Estimated by a model fitted to DFT

Pmc2_1 AlInN2(100) [wurtzite (11-20)] on top of Pnma TcP3(100) by estimated r²SCAN+rVV10 → W_sep 2.2 J m-2
Fm-3m Cu(110) on top of Pnma NiGe(011) by estimated r²SCAN+rVV10 → W_sep 2.83 J m-2
Fm-3m Mg2Si(110) on R-3m RbLaO2(10-14) by estimated r²SCAN+rVV10 → W_sep 0.77 J m-2
R-3m CaGa2As2(10-14) on Pmn21 Cu2ZnSiS4(110) by estimated r²SCAN+rVV10 → W_sep 0.51 J m-2
I4/mmm Y2BiO2(001) on top of Fd-3m La2Sn2O7(100) by estimated r²SCAN+rVV10 (remark: this method failed a lab check: work of separation) → W_sep 3.19 J m-2
Ca(111)/Si-terminated W5Si3(110) interface by estimated r²SCAN+rVV10 (remark: this method has passed no lab check, and failed one on pairs that react) → W_sep 2.23 J m-2
I4/mmm TiAl3(101) on top of P-3m1 MgBr2(0001) by estimated r²SCAN+rVV10 (remark: this method failed a lab check: work of separation) → W_sep 0.29 J m-2
Pmc2_1 ScAlN2(100) [wurtzite (11-20)] on top of I4_1/amd BaCu2O2(100) by estimated r²SCAN+rVV10 → W_sep 2.24 J m-2